formula	symmetry	system	theory	remark	result
a-Ga0.65B0.35O0.52N0.66	-	-	ML-r2SCAN+rVV10	a learned potential made the glass	Young's modulus E 123 GPa
a-B70Ti30	-	-	ML-r2SCAN meta-GGA	a learned potential made the glass	per-atom formation energy -0.6 eV/atom
tetragonal Bi2O2Se (112) on top of trigonal CaMg2As2 (0001), fit 3	-	-	ML-r2SCAN+rVV10 with HSE06 band edges	-	valence band offset Ev(Bi2O2Se) − Ev(CaMg2As2) -1.1 eV
a-Te47S32Ge11As10	-	-	ML-r2SCAN+D3	a learned potential made the glass	estimated bandgap energy with band tails omitted 1.3 eV
ScPO3	Pnma	-	ML-TASK	-	estimated bandgap energy 3.6 eV
MgTiPtCu	F-43m	-	ML-r2SCAN meta-GGA	-	Drude plasma frequency 4.0 eV
Hg solute in Ru at 500 K	-	-	ML-r2SCAN meta-GGA	-	free energy of solute segregation to grain boundaries -0.9 eV
Ti3Os5Ge2	I4/m	-	ML-r2SCAN meta-GGA	-	bulk modulus K 273 GPa
a-ZrO2–Sr3Cu interface	-	-	ML-r2SCAN meta-GGA	a learned potential made the glass; this method failed a lab check	Φm,eff 3.5 eV
a-SiO2–crystalline CuZr interface	-	-	ML-r2SCAN meta-GGA	a learned potential made the glass; this method failed a lab check	Φm,eff 3.7 eV
TmCuTe2	P3m1	-	ML-r2SCAN meta-GGA	-	bulk modulus K 57 GPa
amorphous Tm0.7Zr0.3O1.65 on GaN	-	-	ML-r2SCAN with hybrid band edges	a learned potential made the glass; this method failed a lab check; 4f levels left out	conduction band offset Ec(Tm0.7Zr0.3O1.65) − Ec(GaN) 1.5 eV
Pd (111) bonded to MgSiN2 (100)	-	-	ML-r2SCAN+rVV10	this method failed a lab check	work of separation (WoS) 2.4 J/m²
β-(AlxIn1−x)2O3 (x = 0.75)/β-(AlxGa1−x)2O3 (x = 0.25) heterostructure, coherently strained to (−201)-oriented β-AlIn0.25Ga0.75O3	-	-	an ML model of a dielectric-dependent hybrid with spin–orbit coupling	this method failed a lab check	valence band offset Ev(β-Al1.5In0.5O3) − Ev(β-Al0.5Ga1.5O3) 0.0 eV
Fdd2 Ag2O3(010) on Fd-3m Si(110), fit 2	-	-	ML-r2SCAN+rVV10 with HSE06 band edges	-	valence band offset Ev(Ag2O3) − Ev(Si) -1.2 eV
a-Al2O3–Fe3Pb interface	-	-	ML-r2SCAN meta-GGA	a learned potential made the glass	unrelaxed work of adhesion 0.3 J/m²
Ni2La3Ge7	Cmmm	-	ML-r2SCAN, quasi-harmonic to first order	-	r²SCAN orientation-averaged coefficient of linear thermal expansion at 300 K 14 10⁻⁶/K
Sc2P4Ga3N3	C2/c	-	ML-r2SCAN meta-GGA	-	heat of formation -0.8 eV/atom
SnNb4B3	P6_3/mmc	(20-21) facet	ML-r2SCAN meta-GGA	-	vacuum work function 4.1 eV
Al3Ga3O8	P-4n2	interstitial O, defect formation energy minimized over growth conditions	ML-r2SCAN with HSE06 band edges	further charges may be stable	midgap formation energy 2.6 eV
Zr2SeS2	C2/c	-	ML-r2SCAN meta-GGA	-	resistivity ρ at 300 K 79 μΩ cm
CuSeS	Pca2_1	(100) facet	ML-r2SCAN+rVV10	-	vacuum work function 5.3 eV
InNbO4	Pnc2	O vacancy	ML-DD-RSH-CAM	further charges may be stable	transition level ε(+1/0) measured from the VBM 4.3 eV
MgCdTe2	P3m1	-	ML-r2SCAN+rVV10	-	electron band mass 0.15 m_e